A fitted model's guesses for materials that may not exist (not first-principles results)

* a-(HfO₂)₀.₆₂₁(Y₂O₃)₀.₁₇₂(La₂O₃)₀.₁₃₈(Ta₂O₅)₀.₀₆₉: ML-r2SCAN with HSE06's shift (remark: a learned potential made the glass; this method failed a lab check) predicted E_g (Tauc) 5.2 eV
* amorphous Si90Cu10 oxynitride with 66% N: ML-r2SCAN with HSE06's shift (remark: a learned potential made the glass; this method failed a lab check) predicted E_g (Tauc) 4.2 eV
* a-Si₀.₇₅Al₀.₁₉B₀.₀₆O₁.₃₁₈N₀.₃₇₂: ML-r2SCAN with HSE06's shift (remark: a learned potential made the glass; this method failed a lab check) predicted E_g (Tauc) 5.8 eV
* a-Si₀.₈₆Nb₀.₀₆Ba₀.₀₅B₀.₀₃O₀.₈₂₄N₀.₇₆₁: ML-r2SCAN with HSE06's shift (remark: a learned potential made the glass; this method failed a lab check) predicted E_g (Tauc) 3.7 eV
* a-(HfO₂)₀.₈₄₄(Ta₂O₅)₀.₀₈₁(La₂O₃)₀.₀₅₈(Sc₂O₃)₀.₀₁₇: ML-r2SCAN with HSE06's shift (remark: a learned potential made the glass; this method failed a lab check) predicted E_g (Tauc) 5.1 eV
* a-(SnO₂)₀.₇₄₂(In₂O₃)₀.₂₅₈: ML-r2SCAN with HSE06's shift (remark: a learned potential made the glass; this method failed a lab check) predicted E_g (Tauc) 2.1 eV
* a-Ge₂₄Te₂₃Se₅₃: ML-r2SCAN with HSE06's shift (remark: a learned potential made the glass; this method failed a lab check) predicted E_g (Tauc) 1.3 eV
* amorphous Si60P26Ti14 oxide: ML-r2SCAN with HSE06's shift (remark: a learned potential made the glass; this method failed a lab check) predicted E_g (Tauc) 4.6 eV
* amorphous Si71Al29 oxynitride with 45% N: ML-r2SCAN with HSE06's shift (remark: a learned potential made the glass; this method failed a lab check) predicted E_g (Tauc) 5.3 eV
* a-(SiO₂)₀.₆₇₈(K₂O)₀.₁₃(ZnO)₀.₁₉₂: ML-r2SCAN with HSE06's shift (remark: a learned potential made the glass; this method failed a lab check) predicted E_g (Tauc) 4.9 eV
* a-Ge₁₆Si₁₂As₄Se₆₈: ML-r2SCAN with HSE06's shift (remark: a learned potential made the glass; this method failed a lab check) predicted E_g (Tauc) 1.8 eV
* amorphous Ta33Mg44Se23: ML-r2SCAN with HSE06's shift (remark: a learned potential made the glass; this method failed a lab check) predicted E_g (Tauc) 2.4 eV
* amorphous Al75La17Ti8 oxynitride with 7% N: ML-r2SCAN with HSE06's shift (remark: a learned potential made the glass; this method failed a lab check) predicted E_g (Tauc) 4.4 eV
* a-(Bi₂O₃)₀.₁₉₆(TeO₂)₀.₃₈(HfO₂)₀.₃₅₄(Al₂O₃)₀.₀₇: ML-r2SCAN with HSE06's shift (remark: a learned potential made the glass; this method failed a lab check) predicted E_g (Tauc) 3.7 eV
* amorphous Si49Ba30B21 oxide: ML-r2SCAN with HSE06's shift (remark: a learned potential made the glass; this method failed a lab check) predicted E_g (Tauc) 6.3 eV
* a-In₅Ge₃Sb₁₈Se₇₄: ML-r2SCAN with HSE06's shift (remark: a learned potential made the glass; this method failed a lab check) predicted E_g (Tauc) 1.3 eV
* a-(ZrO₂)₀.₆₈(TiO₂)₀.₃₂: ML-r2SCAN with HSE06's shift (remark: a learned potential made the glass; this method failed a lab check) predicted E_g (Tauc) 4.3 eV
* a-Zr₀.₆La₀.₄O₀.₉₇₆N₀.₅₄₉: ML-r2SCAN with HSE06's shift (remark: a learned potential made the glass; this method failed a lab check) predicted E_g (Tauc) 3.2 eV
* a-Hf$_{21.7}$Zr$_{10.5}$Ba$_{1.7}$O$_{66.1}$: ML-r2SCAN with HSE06's shift (remark: a learned potential made the glass; this method failed a lab check) predicted E_g (Tauc) 5.3 eV
* a-(B₂O₃)₀.₃₄₂(SiO₂)₀.₆₃(Na₂O)₀.₀₂₇: ML-r2SCAN with HSE06's shift (remark: a learned potential made the glass; this method failed a lab check) predicted E_g (Tauc) 8.0 eV
* a-Ge₃₁Si₃₂Te₁₃Se₂₄: ML-r2SCAN with HSE06's shift (remark: a learned potential made the glass; this method failed a lab check) predicted E_g (Tauc) 0.9 eV
* amorphous B71Al29 oxynitride with 50% N: ML-r2SCAN with HSE06's shift (remark: a learned potential made the glass; this method failed a lab check) predicted E_g (Tauc) 4.9 eV
* a-Sb₄₃Te₂₆Se₃₁: ML-r2SCAN with HSE06's shift (remark: a learned potential made the glass; this method failed a lab check) predicted E_g (Tauc) 0.9 eV
* a-(TiO₂)₀.₅₉(SiO₂)₀.₂₅₄(Ta₂O₅)₀.₀₈₇(La₂O₃)₀.₀₆₉: ML-r2SCAN with HSE06's shift (remark: a learned potential made the glass; this method failed a lab check) predicted E_g (Tauc) 4.3 eV